{"formula": "YHBr2", "sg": "P6_3/mmc", "xc": "ML-r2SCAN+rVV10 shifted to the HSE06 gap", "refractive index at long wavelengths": 2.1}